{"formula": "Cu3Sr2Si2", "sg": "C2/m, #12", "xc": "ML-DFT-r2SCAN", "perceptual lightness L*": 75.0}
{"formula": "Cu4Ag4As5Rh4Au5", "sg": "C2/m, #12", "xc": "ML-DFT-r2SCAN", "perceptual lightness L*": 78.6}
{"formula": "Zn4BaY5", "sg": "P4/mmm, #123", "xc": "ML-DFT-r2SCAN", "perceptual lightness L*": 76.2}
{"formula": "Sr8Ni7Ge21RhF3", "sg": "Cmmm", "xc": "ML-DFT-r2SCAN", "perceptual lightness L*": 75.7}